Within ML-r²SCAN, iron in titanium at 750 K is found to have a ΔG_seg (bulk → GB) of -0.4 eV.
Within ML-r2SCAN+rVV10 with HSE06 band edges, a Te-on-Cd antisite defect in ordered CdTe0.75S0.25 [Pmn21, No. 31] (growth conditions most conducive to defect formation) (remark: further charges may be stable) is found to have a formation energy ΔE_f with the Fermi level at the center of the bandgap of 1.5 eV.
Within ML-r2SCAN with HSE06's shift, amorphous Hf19.7W9.2Al2Si2O53.7N13.4 (remark: a learned potential made the glass; this method failed a lab check) is found to have an estimated E_g (Tauc) of 3.5 eV.
Within ML-r²SCAN, the (105) face of Ta2Pd2Rh [P4/mmm, No. 123] is found to have a surface energy γ of 2.1 J m-2.
Within ML-r2SCAN with hybrid band edges, the 1L-WSe2–HfO1.71N0.19 interface (remark: a learned potential made the glass; this method failed a lab check) is found to have a band offset CBM(Hf1O1.71N0.19) − CBM(WSe2) of 1.5 eV.
SnHBrO [Pc, No. 7] was studied in ML-r²SCAN (remark: without LO-TO splitting), where its highest-frequency Γ mode without LO–TO splitting equals 3496 cm-1.
Within ML-r2SCAN+rVV10, the 1L-GaSe/W(100) interface is found to have an unrelaxed separation energy per unit area of 4.6 J m-2.
Within ML-r²SCAN, the (1-31) face of WMgNaBr2Cl5 [P-1, No. 2] is found to have an ionisation energy of 6.2 eV.
Within ML-r²SCAN, LiAu7 [Fm-3m] is found to have a formation energy from the elements of -0.2 eV atom⁻¹.
the Ta-terminated aluminium diboride-type TaB2(0001)/Co(0001) interface was studied in ML-r2SCAN+rVV10 (remark: this method failed a lab check), where its work of interfacial separation per unit area equals 5.4 J m-2.
Within ML-r2SCAN with HSE06 band edges, Cu-site Y in TiCu2Se3 [C2/m, No. 12] (growth conditions most conducive to defect formation) (remark: further charges may be stable) is found to have a formation energy ΔE_f with the Fermi level at the center of the bandgap of 2.0 eV.
Within ML-HSE06+SOC, the MgS0.5Te0.5–In0.125Ga0.875As heterointerface (substrate: GaSb(110)) (remark: this method failed a lab check) is found to have a band offset CBM(In0.125Ga0.875As) − CBM(MgS0.5Te0.5) of -1.5 eV.
The (110) face of MgGe16O32 [P2/m, No. 10] (from the bulk band edges) was studied in ML-r²SCAN, where its ionisation energy equals 5.9 eV.
TaUNa2O6 [Fm-3m, No. 225] was studied in ML-r2SCAN+U, where its CBM effective mass equals 1.2 m_0.
Within ML-r²SCAN, RhTe on AlN(000-1) is found to have an interface energy of 2.0 J m-2.
Within ML-HSE, the (311) surface of SiP4Se8 [F-43m] (from the bulk band edges) is found to have an ionisation energy of 5.5 eV.